V5CoRu9Rh (Cm); ML-DFT-r2SCAN; reflectance (633 nm) 67.5 %
ZrTi6Bi6 (P6/mmm, No. 191); ML-DFT-r2SCAN; reflectance (633 nm) 52.4 %
Sr2Co4Nb5 (Fmmm, No. 69); ML-DFT-r2SCAN; reflectance (633 nm) 55.0 %
Cs2Sm2Fe7Hg7 (R-3m, No. 166); ML-DFT-r2SCAN; reflectance (633 nm) 50.2 %